The numbers that follow are not calculations or measurements: all are machine-learned estimates of what the specified method would give. Some random noise has been added.

For reference, the ML-estimated r2SCAN interface segregation energy for the Hf interstitial in the interfacial region of Yb/Si(111) (remark: an idealized interface) is -1.9 eV.
For the segregation energy (minimum dopant energy over interface sites minus its energy within the semiconductor) for one Te atom in place of a host Si atom at an interface site in the Yb/Si(110) stack (remark: an idealized interface), the ML-estimated r2SCAN value is -2.6 eV.
We consider the Se_Ge substitutional defect at the interface between V3Ge and Ge(110) (remark: an idealized interface), for which the ML-estimated r2SCAN segregation energy (best interface site versus semiconductor bulk, negative values favour pile-up) is -2.2 eV.
This section concerns Cu (fcc) on Ge(110) with a single S atom replacing Ge at the interface (remark: an idealized interface), whose segregation energy in ML-estimated r2SCAN is -1.62 eV.
The ML-estimated r2SCAN dopant segregation energy for the Ru interstitial at the interface of Si(110) with an overlayer of Ti (remark: an idealized interface) is about -2.4 eV.
Based on ML-estimated r2SCAN, the segregation energy (minimum dopant energy over interface sites minus its energy within the semiconductor) for substitutional In on the Si site at the junction of Sb and SiGe(110) (remark: an idealized interface) is estimated at -1.21 eV.
Within the ML-estimated r2SCAN approximation, the segregation energy (dopant energy at the best interface site minus that inside the semiconductor) for the Se_Si substitutional defect at an interface site in the Hf3Ge2/Si(001) stack (remark: an idealized interface) takes the value -2.6 eV.
The predicted dopant segregation energy (positive if the dopant prefers the semiconductor interior to every interface site) for the Sb_Si substitutional defect at the interface of Cr (bcc) on SiGe(001) (remark: an idealized interface), using ML-estimated r2SCAN, is -0.7 eV.
The ML-estimated r2SCAN prediction for the interfacial segregation energy (energy at the preferred interface site, taking the semiconductor interior as zero) of an interstitial Sc atom at the plane of contact between HfMo2 and SiGe(001) (remark: an idealized interface) is about -2.3 eV.
ML-estimated r2SCAN | an interstitial Mn atom at the interface of HfGe (FeB type) on Si(111) (remark: an idealized interface) | segregation energy (minimum dopant energy over interface sites minus its energy within the semiconductor) | -2.8 eV
Turning to Mg at a site normally held by Si at the junction of Tl and Si(001) (remark: an idealized interface), the ML-estimated r2SCAN segregation energy per dopant atom amounts to -2.6 eV.
Applied to substitutional P located at the Si(001)/ScCu boundary (remark: an idealized interface), ML-estimated r2SCAN gives the interface segregation energy as -0.8 eV.
The segregation energy (negative when the best interface site is more stable than a site inside the semiconductor) that ML-estimated r2SCAN assigns to an interstitial Ti atom at the Ge(001) face beneath a layer of Eu (remark: an idealized interface) is -2.83 eV.
For Co at an interstitial site at the junction of Zn and Si(110) (remark: an idealized interface), we find the ML-estimated r2SCAN segregation energy per dopant atom to be about -1.5 eV.
Property: minimum segregation energy (interface minus semiconductor interior, at the most favourable site); system: P on a host lattice site at the interface of Si(111) with an overlayer of Cr (remark: an idealized interface); ML-estimated r2SCAN value: -1.0 eV.
The table lists the ML-estimated r2SCAN segregation energy (negative when the best interface site is more stable than a site inside the semiconductor) for an interstitial N atom at the plane of contact between Zr5Si3 and Si(111) (remark: an idealized interface) as -2.8 eV.
As for the RhSi/Si(110) interface with a substitutional As atom (remark: an idealized interface), the segregation energy per atom (most stable interface position minus a position inside the semiconductor) with ML-estimated r2SCAN comes out at -0.6 eV.
